About these data: all values are estimated by a machine-learned model of the named method and are neither calculated nor measured. Some random noise has been added.

Applied to an oxygen vacancy defect adjacent to vanadium in an interstitial position in α-SnO (P4/nmm, no. 129), ML-predicted HSE06 gives the pairing energy for neutral defects (energy cost of separating the pair) as 0.6 eV.
The ML-predicted r2SCAN bulk-to-interface segregation energy for the Ru2Si/Ge(110) heterointerface hosting an interstitial Zr atom (remark: an idealized interface) is -2.9 eV.
System: substitutional Li on the In site complexed with substitutional P on the O site (Li_In–P_O) in bixbyite In2O3; functional: ML-predicted HSE06; Eb (isolated defects minus complex) for neutral defects: about 3.3 eV.
Entry for the Na interstitial in the interfacial region of ZrGe (FeB type)/SiGe(110) (remark: an idealized interface): ML-predicted r2SCAN bulk-to-interface segregation energy = -0.88 eV.
In this work, the segregation energy (final minus initial energy as the dopant leaves the semiconductor interior for the best interface site) for Mg on a host lattice site at the interface between amorphous TiZrO4 and Ge(001) (remark: an idealized interface; a learned potential made the glass) at the ML-predicted r2SCAN level is -3.1 eV.
For In(101) on rhombohedral MoB2-type MoB2(10-14) with 7.5e14 F atoms per square centimetre trapped beneath the film (remark: not checked against measurements), the work of separation (relaxed, with the impurity staying on whichever surface gives the lower energy) at the ML-predicted r2SCAN level of theory is 0.92 J/m2.
At the ML-predicted r2SCAN level, the relaxed work of separation for baryte-type BaSO4(100) covered first with O at a dose of 9.1e14 cm^-2 and then with Ru(0001) (remark: not checked against measurements) is 0.15 J/m2.
The best-site segregation energy for the O interstitial at the Si(111) face beneath a layer of Ni3Ge (Cu3Au type) (remark: an idealized interface), according to ML-predicted r2SCAN, is 0.31 eV.
The ML-predicted HSE06 prediction for the association energy (neutral pair from neutral constituents, positive means attraction) of Ga on Ge's site next to Sr on Ge's site in zinc-blende SiGe (F-43m, an ordered alloy) is 0.5 eV.
In ML-predicted HSE06, the capture energy (drop in energy on adding one neutral interstitial to the neutral cluster) associated with Ru at an interstitial site held at a complex of one vacancy and two S on adjoining lattice sites in diamond cubic Si (Fd-3m) is 2.63 eV.
The ML-predicted r2SCAN value of the best-site segregation energy for an extra Mn atom between lattice sites at the interface of CuGa2 on Si(111) (remark: an idealized interface) is -1.52 eV.
If ML-predicted HSE06 is used for a Mo$_\text{i}$-Ru$_\text{i}$ pair in sinoite (Si$_{2}$N$_{2}$O), the resulting binding energy of the complex (neutral defects, energy released on pairing) is about 3.3 eV.
Result for an interface holding 7.3 atoms of Mg per square nanometre between Pt(001) and O-terminated delafossite-type PdCoO2(0001) (remark: not checked against measurements), ML-predicted r2SCAN level, relaxed work of separation: 2.8 J/m2.
Turning to the Li_i defect at the Si(110) face beneath a layer of BaGe6 (remark: an idealized interface), the ML-predicted r2SCAN best-site segregation energy (interface minus semiconductor interior) amounts to about -1.0 eV.
Within ML-predicted r2SCAN, the interfacial segregation energy (energy at the preferred interface site, taking the semiconductor interior as zero) for a single Sn atom replacing Si at the interface between Re and Si(111) (remark: an idealized interface) comes to -0.1 eV.
Property: E<sub>bind</sub> for neutral defects (positive means attraction); system: a defect pair of a substitutional Pt dopant and a substitutional H dopant in germanium; ML-predicted HSE06 value: 1.3 eV.
Note on 1L WS2 containing an extra Cu atom on the monolayer and P on the S sublattice as nearest neighbours: binding energy (neutral pair relative to its separate neutral parts, positive if bound) with ML-predicted HSE06 is about 2.2 eV.
According to ML-predicted r2SCAN, the work of separation after relaxation for the Ni(001)-on-Pd-terminated delafossite-type PdCoO2(0001) interface carrying 10.4 atoms/nm² of S (remark: not checked against measurements) equals 2.5 J/m2.
